Values estimated by a neural network for known or invented materials

With ML-r2SCAN+D3, we obtain for S55As36Se9 glass (remark: a learned potential made the glass) an estimated band gap excluding tail states of 2.0 eV.
With ML-r2SCAN, we obtain for Si0.52La0.48O0.88N0.59 glass (remark: a learned potential made the glass) an estimated electronic gap counting tail states of 3.1 eV.
Calculations on Se67As19S14 glass with ML-r2SCAN+D3 (remark: a learned potential made the glass) yield an estimated band gap excluding tail states of 1.7 eV.
With ML-r2SCAN+D3, we obtain for Se47Sb27Si18As8 glass (remark: a learned potential made the glass) an estimated band gap excluding tail states of 1.5 eV.
With ML-HSE06, we obtain for SiO2–SrO–Al2O3–MgO glass (53.5 mol% SiO2, 27.8 mol% SrO, 7 mol% Al2O3, 11.8 mol% MgO) (remark: a learned potential made the glass) an estimated electronic gap counting tail states of 5.4 eV.
With ML-HSE06, we obtain for amorphous Si7As5S69Se19 (remark: a learned potential made the glass) an estimated band gap excluding tail states of 2.9 eV.
With ML-r2SCAN, we obtain for amorphous Si65Ni35 oxynitride with 37% N (remark: a learned potential made the glass) an estimated electronic gap counting tail states of 2.5 eV.
With ML-HSE06, we obtain for Ta2O5–La2O3–Y2O3–SiO2 glass (43.4 mol% Ta2O5, 39.6 mol% La2O3, 5.7 mol% Y2O3, 11.3 mol% SiO2) (remark: a learned potential made the glass) an estimated electronic gap counting tail states of 5.1 eV.
Calculations on amorphous Si48Sc39Mg13 oxynitride with 33% N with ML-HSE06 (remark: a learned potential made the glass) yield an estimated electronic gap counting tail states of 4.2 eV.
With ML-HSE06, we obtain for Si0.8Al0.2O1.43N0.31 glass (remark: a learned potential made the glass) an estimated electronic gap counting tail states of 5.1 eV.
With ML-HSE06, we obtain for Si0.69Al0.31O1.08N0.51 glass (remark: a learned potential made the glass) an estimated electronic gap counting tail states of 4.7 eV.
With ML-HSE06, we obtain for Se41Te36Ga10Si8As5 glass (remark: a learned potential made the glass) an estimated band gap excluding tail states of 1.6 eV.